Surrogate-model predictions

{"compound": "hexagonal aluminum nitride (10-10)/tetragonal Ba4As2O(101) interface", "method": "ML-predicted r²SCAN+rVV10", "work of separation W_sep [J/m²]": 1.44}
{"compound": "P63/mmc Pt2B(0001) on P6/mmm YSi2(10-11)", "method": "ML-predicted r²SCAN+rVV10", "work of separation W_sep [J/m²]": 2.99}
{"compound": "Pm-3m YMg(110) on Pnma HfSi(001)", "method": "ML-predicted r²SCAN+rVV10", "work of separation W_sep [J/m²]": 2.38}
{"compound": "orthorhombic Ag3Sn(001)/monoclinic Ir4Si5(001) interface", "method": "ML-predicted r²SCAN+rVV10", "work of separation W_sep [J/m²]": 2.13}
{"compound": "hafnium oxide (011) (Pbca)/orthorhombic RbO(011) interface", "method": "ML-predicted r²SCAN+rVV10", "work of separation W_sep [J/m²]": 1.3}
{"compound": "cubic zinc aluminate (111)/cubic rubidium selenide (111) interface", "method": "ML-predicted r²SCAN+rVV10", "work of separation W_sep [J/m²]": 1.78}
{"compound": "cubic LaZn(110)/cubic aluminum phosphide (100) interface", "method": "ML-predicted r²SCAN+rVV10", "remark": "this method failed a lab check: work of separation", "work of separation W_sep [J/m²]": 2.2}
{"compound": "face-centered cubic aluminum(100)/B2 YbIn(111) interface", "method": "ML-predicted r²SCAN+rVV10", "work of separation W_sep [J/m²]": 2.02}
{"compound": "bcc chromium(100)/B2 HoHg(100) interface", "method": "ML-predicted r²SCAN+rVV10", "work of separation W_sep [J/m²]": 2.59}
{"compound": "hexagonal SrAgP(0001)/rhombohedral potassium lanthanum sulfide (0001) interface", "method": "ML-predicted r²SCAN+rVV10", "work of separation W_sep [J/m²]": 1.58}
{"compound": "B2 TmTl(111)/orthorhombic titanium digermanide (010) interface", "method": "ML-predicted r²SCAN+rVV10", "work of separation W_sep [J/m²]": 2.67}
{"compound": "I41md TaAs(001) on Pnma PdGe(111)", "method": "ML-predicted r²SCAN+rVV10", "work of separation W_sep [J/m²]": 3.31}